Approximate values: calculated results with some random noise added.

In the case of interstitial Mn diffusion in zinc-blende GaSb (F-43m, q = +1, unpaired electrons: 4), the barrier to long-range migration in three dimensions from approximate hybrid DFT (HSE06) is about 0.29 eV.
Using approximate PBE0, we find that the ε(0/1−) − E_v for the Ca(Zr)–Sc(Zr) center in monoclinic ZrO2 (remark: the host may rearrange around Ca_Zr–Sc_Zr(0); the host may rearrange around Ca_Zr–Sc_Zr(-1)) is about 1.30 eV.
The value we adopt for the approximate hybrid DFT (HSE06) migration barrier along [0 0 1] of Zr migration by the interstitial mechanism in HfO2 (Pca21, polar orthorhombic, charge +4) (remark: r2SCAN's barrier changed by +0.48 eV from the smaller supercell to the larger, so it may not be converged in the cell's size) is 3.6 eV.
For Y on Hf's site next to a vacancy of O in HfSiO4 (I41/amd), the E_b (neutral pair from neutral constituents, positive = bound) expected from approximate hybrid DFT (HSE06) is about 3.92 eV.
With approximate r2SCAN (Ansatz, unrelaxed, spin orbit: False), the bulk-to-site segregation energy for the Si0.5Ge0.5/amorphous Ti0.50(Si,Ge)0.50 interface (sample 2) with Sb in place of Si at site 1 of layer 5 (neighboring atoms: 2 Ge and 2 Si) is about -0.3 eV.
Property: lowest site segregation energy ΔE_seg; system: Be dissolved in W at 800 K; approximate DFT (r2SCAN) value: -2.1 eV.
Going by approximate hybrid DFT (HSE06), the E_b (neutral pair from neutral constituents, positive = bound) for the Ba(Hf)–Ba(Hf) center in monoclinic HfO2 (remark: the host may rearrange around Ba_Hf(0)) should be 2.54 eV.
For substitutional Cd on the Al or Ga site at the Al0.25Ga0.75As/GaAs(001) heterointerface (1.56×10¹⁴ per cm²), the impurity segregation energy (interface minus bulk Al0.25Ga0.75As) at the approximate DFT (r2SCAN) level of theory is about -0.04 eV.
Method: approximate r2SCAN+rVV10 with HSE06 band edges; property: band offset VBM(AlInN2) − VBM(PbS); structure: the AlInN2(100) [wurtzite (11-20)]/PbS(110) interface; value: -1.69 eV.
The entry for Be on Ga's site next to a vacancy of In in CuAu-I ordered InGaAs2 (P-4m2, an ordered alloy) (remark: Be_Ga–v_In(0) can rearrange into a lower defect; the host may rearrange around Be_Ga–v_In(0); Be_Ga–v_In can rearrange into a lower defect; v_In can rearrange into a lower defect) records the approximate hybrid DFT (HSE06) E_b (Fermi level in the middle of the gap, positive = bound) as about 0.2 eV.
For reference, the approximate PBE0 E_c − ε(1−/2−) for the Hf(Si)–V(O) center in alpha-quartz SiO2 (remark: at or just beyond a band edge in HSE06) is about 0.20 eV.
With approximate hybrid DFT (HSE06), the E_b (neutral pair from neutral constituents, positive = bound) for the Al(Si)–F(C) center in 4H-SiC is 3.8 eV.
The predicted E_b (neutral pair from neutral constituents, positive = bound) for the C(O)–Sc(Zr) center in monoclinic ZrO2 (P21/c), using approximate hybrid DFT (HSE06), is about 2.6 eV.
The approximate r2SCAN (Ansatz, on a learned potential's structure, mesh ang: 32) result for the segregation energy per defect of a (10-14) grain boundary in Ru, second form, with O in hole 2 and C in hole 3 and C for its tight atom is about -1.46 eV.
Our approximate PBE0 estimate of the ε(2+/0) − E_v for B on Mg's site next to Ga on Mg's site in MgO (Fm-3m) is 5.57 eV.
The E(d = 3.57 Å) − E(nearest pair) for q = +3 (lowest found) that approximate DFT (r2SCAN) assigns to F on O's site next to a vacancy of O in rhombohedral LaAlO3 (R-3c) is about -0.11 eV.
In approximate DFT (r2SCAN), the lowest site segregation energy ΔE_seg associated with As dissolved in Ag at 400 K is -0.7 eV.
